Estimated by a model fitted to DFT

the NbN(100) (Fm-3m)/Pt(110) (Fm-3m) interface was studied in ML-r2SCAN+rVV10, where its work of interfacial separation equals 3.4 J/m^2. Within ML-r2SCAN+rVV10, the V(100) (Im-3m)/ZnTe(100) (F-43m) interface (remark: this method failed a lab check: work of separation) is found to have a work of interfacial separation of 2.22 J/m^2. Pm-3m FeRh(111) on Pnma IrGe(011) was studied in ML-r2SCAN+rVV10, where its work of interfacial separation equals 3.42 J/m^2. Within ML-r2SCAN+rVV10, Fm-3m Pt(100) on P63/mcm Sc5Ge3(10-10) is found to have a work of interfacial separation of 5.35 J/m^2. Within ML-r2SCAN+rVV10, the Ca(111) (Fm-3m)/HfSi(210) (Pnma) interface is found to have a work of interfacial separation of 1.65 J/m^2. the YbPd(111) (Pm-3m)/ScTe(10-10) (P63/mmc) interface was studied in ML-r2SCAN+rVV10, where its work of interfacial separation equals 1.28 J/m^2. the SiO2(110) (I-42d)/Zr3GeO8(001) (I-42m) interface was studied in ML-r2SCAN+rVV10, where its work of interfacial separation equals 2.72 J/m^2. the RbHgF3(110) (Pm-3m)/Si(110) (Fd-3m) interface was studied in ML-r2SCAN+rVV10, where its work of interfacial separation equals 2.86 J/m^2. Within ML-r2SCAN+rVV10, the LuMg(111) (Pm-3m)/BeO(0001)B (P63mc) interface (remark: this method failed a lab check: work of separation) is found to have a work of interfacial separation of 2.37 J/m^2. the NbRh3(111) (Pm-3m)/YGa2(0001) (P6/mmm) interface was studied in ML-r2SCAN+rVV10, where its work of interfacial separation equals 3.56 J/m^2. the Ir2P(111) (Fm-3m)/PdTe2(0001) (P-3m1) interface was studied in ML-r2SCAN+rVV10, where its work of interfacial separation equals 2.25 J/m^2. Within ML-r2SCAN+rVV10, Pnma SrNbO3(100) on Pm-3m RbCaF3(110) (remark: this method failed a lab check: work of separation) is found to have a work of interfacial separation of 0.86 J/m^2. I-42m Cu2CdSiTe4(110) on I-42d CuAlTe2(110) was studied in ML-r2SCAN+rVV10, where its work of interfacial separation equals 0.76 J/m^2. the TaNi2(001) (I4/mmm)/IrGe4(10-10) (P3121) interface was studied in ML-r2SCAN+rVV10, where its work of interfacial separation equals 3.25 J/m^2. Within ML-r2SCAN+rVV10, Fd-3m LaPt2(111) on Cmcm Fe3Al2Si4(010) is found to have a work of interfacial separation of 3.08 J/m^2. Within ML-r2SCAN+rVV10, the RhSi(100) (P213)/TaGe2(10-10) (P6222) interface is found to have a work of interfacial separation of 2.7 J/m^2.